# Estimates from a network trained on simulations for known or invented materials

Crystal	Space group	Case	Functional	Remark	IP [eV]
La7PmBi7O29(IO3)	P1, triclinic	(101) surface plane, from the bulk band edges	ML-DFT (r2SCAN)	4f levels left out	5.9
ThZr4CSe2N5	P-1	(001) surface, from the bulk band edges	ML-DFT (r2SCAN)	-	5.9
TlPdZr2F11	C2/m, monoclinic	(100) surface plane, from the bulk band edges	ML-DFT (r2SCAN)	-	7.1
DyAlO3 (dysprosium orthoaluminate)	Pbca, orthorhombic	(010) surface plane, from the bulk band edges	ML-DFT (r2SCAN)	4f levels left out	6.1
GeSi2O6	C2/c, monoclinic	(11-1) surface plane, from the bulk band edges	ML-DFT (r2SCAN)	-	8.9
Ba2Ca2Bi2Sn	I4/mmm	(001) surface, from the bulk band edges	ML-r2SCAN+rVV10	-	2.7
Bi3O2S2I	P4mm	(111) surface, from the bulk band edges	ML-DFT (r2SCAN)	-	5.5
YNbO2(SO3)2	Cmce	(110) surface, from the bulk band edges	ML-DFT (r2SCAN)	-	6.9
Ti2O3F2	C2/c, monoclinic	(001) surface plane, from the bulk band edges	ML-hybrid DFT (HSE06)	-	9.5
Ca2B9Sb3O22	Cmc21, orthorhombic	(100) surface plane, from the bulk band edges	ML-hybrid DFT (HSE06)	-	7.9
YIn2CrS6	R3, rhombohedral	(11-20) surface plane, from the bulk band edges	ML-hybrid DFT (HSE06)	-	6.9
GdZnPO	P4/nmm, tetragonal	(102) surface plane, from the bulk band edges	ML-hybrid DFT (HSE06)	-	4.4
AgMg2InS4	I-42m, tetragonal	(001) surface plane, from the bulk band edges	ML-hybrid DFT (HSE06)	-	7.3
Sr2CaCu2HgO6	P4/mmm, tetragonal	(110) surface plane, from the bulk band edges	ML-DFT (r2SCAN)	-	4.5
Er2V5N9O44	I-4	(001) surface, from the bulk band edges	ML-hybrid DFT (HSE06)	4f levels left out	9.2
BaP7	P21/c	(011) surface, from the bulk band edges	ML-DFT (r2SCAN)	-	4.5